Machine-learning estimates, not calculations

We ran ML-predicted r²SCAN+rVV10 on BiInO<sub>3</sub>(110)/CsF(100) and found that its work of separation is 0.51 J/m².
When BeTe(110)/SiS<sub>2</sub>(010) is calculated with ML-predicted r²SCAN+rVV10, the work of separation is 0.16 J/m².
When MgTe<sub>2</sub>(100)/Ca<sub>2</sub>Ta<sub>2</sub>O<sub>7</sub>(100) is calculated with ML-predicted r²SCAN+rVV10, the work of separation is 1.05 J/m².
When tetragonal BaTiO<sub>3</sub>(110)/SrY<sub>2</sub>O<sub>4</sub>(001) is calculated with ML-predicted r²SCAN+rVV10, the work of separation is 1.78 J/m².
When Pb(001) on PbWO4(001) (scheelite structure) is calculated with ML-predicted r²SCAN+rVV10 (remark: this method failed a lab check: a work of adhesion's change between two substrates), the work of separation is 0.42 J/m².
When P-421c Pd4S(001) on Fm-3m KBr(100) is calculated with ML-predicted r²SCAN+rVV10 (remark: this method failed a lab check: work of separation), the work of separation is 0.64 J/m².
When Ru(0001) on ScB2(10−11) (aluminium diboride structure) is calculated with ML-predicted r²SCAN+rVV10 (remark: this method has passed no lab check, and failed one on pairs that react), the work of separation is 4.17 J/m².
We ran ML-predicted r²SCAN+rVV10 on P-6m2 TaN(11-20) on P-3m1 BaMg2As2(0001) (remark: this method failed a lab check: work of separation) and found that its work of separation is 2.01 J/m².
We ran ML-predicted r²SCAN+rVV10 on SrF<sub>2</sub>(110)/Mg<sub>2</sub>Sn(111) and found that its work of separation is 0.86 J/m².
We ran ML-predicted r²SCAN+rVV10 on Tc(10-10)/Fe<sub>2</sub>B(101) and found that its work of separation is 4.42 J/m².
We ran ML-predicted r²SCAN+rVV10 on TaTe<sub>2</sub>(20-1)/SrTl(111) and found that its work of separation is 1.15 J/m².
When Pnnm FeAs2(101) on Fm-3m LaN(100) is calculated with ML-predicted r²SCAN+rVV10, the work of separation is 1.3 J/m².
We ran ML-predicted r²SCAN+rVV10 on Fe<sub>3</sub>Al<sub>2</sub>Si<sub>4</sub>(001)/LiPb(10-11) and found that its work of separation is 1.81 J/m².
When Nb<sub>3</sub>Si<sub>2</sub>(100)/TiC(100) is calculated with ML-predicted r²SCAN+rVV10, the work of separation is 3.17 J/m².
We ran ML-predicted r²SCAN+rVV10 on Fm-3m Au(111) on Pm-3m Ti3AlN(110) and found that its work of separation is 4.14 J/m².
We ran ML-predicted r²SCAN+rVV10 on TmIn<sub>3</sub>(111)/Er(10-11) and found that its work of separation is 2.33 J/m².
We ran ML-predicted r²SCAN+rVV10 on Cu<sub>3</sub>Au(111) bonded to Sb<sub>2</sub>O<sub>3</sub>(100) (remark: this method failed a lab check: a work of adhesion's change between two substrates) and found that its work of separation is 0.52 J/m².
We ran ML-predicted r²SCAN+rVV10 on Ru<sub>7</sub>B<sub>3</sub>(10-10)/ScRh<sub>3</sub>(100) and found that its work of separation is 4.46 J/m².
We ran ML-predicted r²SCAN+rVV10 on Fe<sub>3</sub>O<sub>4</sub>(110)/Mo<sub>3</sub>Si(110) and found that its work of separation is 2.88 J/m².
When Pm-3m NdHg(111) on P-6m2 MoP(0001) is calculated with ML-predicted r²SCAN+rVV10, the work of separation is 3.35 J/m².
We ran ML-predicted r²SCAN+rVV10 on Pd<sub>2</sub>Si(0001)/Ba<sub>3</sub>P<sub>4</sub>(110) (remark: this method failed a lab check: work of separation) and found that its work of separation is 1.42 J/m².
We ran ML-predicted r²SCAN+rVV10 on Nb<sub>2</sub>AlC(0001)/Nb<sub>6</sub>C<sub>5</sub>(11-1) and found that its work of separation is 4.19 J/m².
We ran ML-predicted r²SCAN+rVV10 on Amm2 KNbO3(100) on I-4 ZnAl2Se4(001) and found that its work of separation is 0.75 J/m².
When Pm-3m ZrRh3(110) on P21/m TaSe3(001) is calculated with ML-predicted r²SCAN+rVV10, the work of separation is 2.24 J/m².
We ran ML-predicted r²SCAN+rVV10 on rock-salt NbN(100)/Bi<sub>2</sub>Te<sub>2</sub>Se(0001) (remark: this method failed a lab check: work of separation) and found that its work of separation is 0.78 J/m².
We ran ML-predicted r²SCAN+rVV10 on Cu<sub>2</sub>ZnSiS<sub>4</sub>(010)/V<sub>2</sub>O<sub>5</sub>(001) and found that its work of separation is 0.54 J/m².
We ran ML-predicted r²SCAN+rVV10 on YZn(100)/β-Co(110) and found that its work of separation is 3.81 J/m².
When Nb<sub>5</sub>Te<sub>4</sub>(110)/FeAl<sub>3</sub>Si<sub>2</sub>(100) is calculated with ML-predicted r²SCAN+rVV10, the work of separation is 0.95 J/m².
We ran ML-predicted r²SCAN+rVV10 on NbP(001)/PdSb<sub>2</sub>(100) and found that its work of separation is 2.99 J/m².
We ran ML-predicted r²SCAN+rVV10 on Tm<sub>2</sub>O<sub>2</sub>S(0001)/SnS<sub>2</sub>(0001) and found that its work of separation is 0.48 J/m².
We ran ML-predicted r²SCAN+rVV10 on ThGe(100)/HfGe<sub>2</sub>(010) and found that its work of separation is 1.95 J/m².
We ran ML-predicted r²SCAN+rVV10 on NbAs(001)/Sn<sub>2</sub>S<sub>3</sub>(101) (remark: this method failed a lab check: work of separation) and found that its work of separation is 2.36 J/m².